# Output of a DFT surrogate for materials that may not exist (not simulated directly)

formula & space group & method & ε$_2$ at 633 nm \\
\hline
Y4Rh3Zn & Pmmm & ML-r2SCAN meta-GGA & 10 \\
Y2Pt4AgAs3 & P-4m2 & ML-r2SCAN meta-GGA & 14 \\
Sc$_6$WGe$_2$ & #189 & ML-r2SCAN meta-GGA & 19 \\
Hf7Sc3O2 & I4/mmm & ML-r2SCAN meta-GGA & 17 \\
Pd$_2$Ni$_3$Ga & #164 & ML-r2SCAN meta-GGA & 19 \\
SrMg$_{11}$Au & #12 & ML-r2SCAN meta-GGA & 15 \\
Y$_2$ZrScAs$_4$IrRh$_4$ & #115 & ML-r2SCAN meta-GGA & 16 \\
Ba$_{18}$MgIn$_{52}$Co$_6$ & #166 & ML-r2SCAN meta-GGA & 24 \\
PbIrTe$_4$ & #10 & ML-r2SCAN+rVV10 & 18 \\
V$_3$W$_3$Pt$_2$ & #71 & ML-r2SCAN meta-GGA & 34 \\
CaGaGe & #62 & ML-r2SCAN meta-GGA & 20 \\
YSn$_4$P$_2$ & #12 & ML-r2SCAN+rVV10 & 18 \\
Zr2Al4In2B & P21/m & ML-r2SCAN meta-GGA & 30 \\
Er$_4$Ni$_3$Ga & #25 & ML-r2SCAN meta-GGA & 19 \\
Y$_8$CTe$_3$Se$_3$ & #166 & ML-r2SCAN meta-GGA & 8 \\
Co$_3$Tl$_2$S$_2$ & #166 & ML-r2SCAN meta-GGA & 18 \\
SnGeSb$_2$Te$_2$ & #156 & ML-r2SCAN+rVV10 & 46 \\
In$_4$Mg$_3$Pd & #123 & ML-r2SCAN meta-GGA & 19 \\
Y$_3$Fe$_3$B$_8$Sb$_3$ & #75 & ML-r2SCAN meta-GGA & 19 \\
Ni$_2$BN & #166 & ML-r2SCAN meta-GGA & 15 \\
Rb$_7$AuGa$_2$ & #99 & ML-r2SCAN meta-GGA & 5 \\
TiZnGe4RuRh & Pmc21 & ML-r2SCAN meta-GGA & 23 \\
Ba$_2$La$_6$In$_{15}$Ni$_3$Ir$_3$Au$_2$ & #127 & ML-r2SCAN meta-GGA & 20 \\
Hf$_6$Bi$_2$Sb & #189 & ML-r2SCAN meta-GGA & 25 \\
Zr$_3$RhSb & #63 & ML-r2SCAN meta-GGA & 20 \\
Al$_5$Cu$_6$Pd$_9$ & #59 & ML-r2SCAN meta-GGA & 13 \\
Ba$_3$Pd$_3$Zn$_8$ & #121 & ML-r2SCAN meta-GGA & 12 \\
EuAg2Si2 & I4/mmm & ML-r2SCAN meta-GGA & 11 \\
MnPt2Si4 & C2/m & ML-r2SCAN meta-GGA & 18 \\
Na2Zn2SnGeRh2 & Pmm2 & ML-r2SCAN meta-GGA & 13 \\
LaV$_2$Fe$_9$ & #166 & ML-r2SCAN meta-GGA & 27 \\
La$_2$Au$_5$Ge$_3$ & #37 & ML-r2SCAN meta-GGA & 21 \\